Estimates from a network trained on simulations.

compound; method; remark; valence band step from Ba0.5Sr0.5ZrO3 to Na0.5Ag0.5NbO3 [eV]
Na0.5Ag0.5NbO3/Ba0.5Sr0.5ZrO3 interface, strained to NdGaO3 (001); an ML model of a dielectric-dependent hybrid with spin–orbit coupling; this method failed a lab check; 1.12